* Cs3AcSc2Te6 (C2/m, No. 12), magnesium replacing scandium (MgSc), at the defect's most favorable μ limit: ML-r2SCAN+rVV10 with HSE06 band edges (remark: further charges may be stable) E_form (E_F at midgap) 0.07 eV
* KHF2 (I4/mcm), Sr on K's site, in the growth that favours it most: ML-r2SCAN with HSE06 band edges (remark: further charges may be stable) E_form (E_F at midgap) 0.27 eV
* NaCuZrS3 (Cmcm), Nb on Zr's site, in the growth that favours it most: ML-r2SCAN with HSE06 band edges (remark: further charges may be stable) E_form (E_F at midgap) 0.67 eV
* In2AlAs3 (Cc, No. 9), hydrogen in an interstitial position (H_i): an ML model of the study of a defect (r2SCAN+rVV10, against HSE06's band edges) (remark: further charges may be stable) defect formation energy (DFE) with E_F at the center of the band gap, under defect-favoring growth conditions 1.83 eV